B-ended MoB₂(0001) with a Rh(111) overlayer | ML-r2SCAN+rVV10 (remark: this method failed a lab check) | work of separation 4.46 J/m²
Co(0001) on BaWO4(101) (scheelite structure) | ML-r2SCAN+rVV10 (remark: this method failed a lab check) | work of separation 0.56 J/m²
CuPd(110) on IrO2(110) (rutile structure) | ML-r2SCAN+rVV10 (remark: this method failed a lab check) | work of separation 2.25 J/m²
Sn-ended CaSnO₃(010) with a Tl(0001) overlayer | ML-r2SCAN+rVV10 (remark: this method failed a lab check) | work of separation 0.93 J/m²
WSi₂(101) with an AgMg(110) overlayer | ML-r2SCAN+rVV10 (remark: this method failed a lab check) | work of separation 2.32 J/m²
NaCl(001) with a K(110) overlayer | ML-r2SCAN+rVV10 (remark: this method failed a lab check) | work of separation 0.19 J/m²
SrMoO₄(001) with a Be(0001) overlayer | ML-r2SCAN+rVV10 (remark: this method failed a lab check) | work of separation 0.67 J/m²
HfSi₂(101) with an Ag(111) overlayer | ML-r2SCAN+rVV10 (remark: this method failed a lab check) | work of separation 2.11 J/m²
W₂B(101) with a Cr(110) overlayer | ML-r2SCAN+rVV10 (remark: this method failed a lab check) | work of separation 4.82 J/m²
Al-ended Ti₃AlC₂(0001) with a Ce(001) overlayer | ML-r2SCAN+rVV10 (remark: this method failed a lab check) | work of separation 2.60 J/m²
Ga-ended Ti₂GaC(0001) with an In(101) overlayer | ML-r2SCAN+rVV10 (remark: this method failed a lab check) | work of separation 1.55 J/m²
MgF₂(100) with a Co(0001) overlayer | ML-r2SCAN+rVV10 (remark: this method failed a lab check) | work of separation 0.39 J/m²
CdF₂(110) with a Bi(0001) overlayer | ML-r2SCAN+rVV10 (remark: this method failed a lab check) | work of separation 0.54 J/m²
PtCoO₂(112̄0) with an AgMg(110) overlayer | ML-r2SCAN+rVV10 (remark: this method failed a lab check) | work of separation 2.54 J/m²
MgF₂(110) with a Cu(111) overlayer | ML-r2SCAN+rVV10 (remark: this method failed a lab check) | work of separation 0.55 J/m²
MoN(0001) with a Na(110) overlayer | ML-r2SCAN+rVV10 (remark: this method failed a lab check) | work of separation 1.74 J/m²
Ti₂N(111) with a Pd(111) overlayer | ML-r2SCAN+rVV10 (remark: this method failed a lab check) | work of separation 3.96 J/m²
Y₂Si₂O₇(111) with a Cu(001) overlayer | ML-r2SCAN+rVV10 (remark: this method failed a lab check) | work of separation 0.89 J/m²
PbO(001) with a Cu(111) overlayer | ML-r2SCAN+rVV10 (remark: this method failed a lab check) | work of separation 0.74 J/m²
Pd(111) on Li-ended LiAlO2(101) (γ-LiAlO2 structure) | ML-r2SCAN+rVV10 (remark: this method failed a lab check) | work of separation 0.80 J/m²
rock salt-type TaN(110) with a Pd(001) overlayer | ML-r2SCAN+rVV10 (remark: this method failed a lab check) | work of separation 4.35 J/m²
Pt(001) on Ti-ended TiB2(0001) (aluminium diboride structure) | ML-r2SCAN+rVV10 (remark: this method failed a lab check) | work of separation 6.40 J/m²
MoSi-ended Mo₃Si(001) with a Cd(0001) overlayer | ML-r2SCAN+rVV10 (remark: this method failed a lab check) | work of separation 2.11 J/m²
Ni₂B(101) with a K(110) overlayer | ML-r2SCAN+rVV10 (remark: this method failed a lab check) | work of separation 1.37 J/m²